{"compound": "K2(SeH)I", "space_group": "No. 6", "method": "ML-r2SCAN+rVV10 shifted to the HSE06 gap", "theoretical maximum power conversion efficiency of a 0.5 μm thick solar cell from direct absorption [%]": 0}
{"compound": "KCr3Se5", "space_group": "No. 12", "method": "ML-r2SCAN shifted to the HSE06 gap", "theoretical maximum power conversion efficiency of a 0.5 μm thick solar cell from direct absorption [%]": 21}